amorphous Sb49Zn16Te35 | ML-r2SCAN+rVV10 (remark: a learned potential made the glass) | dens. 5.91 g/cm^3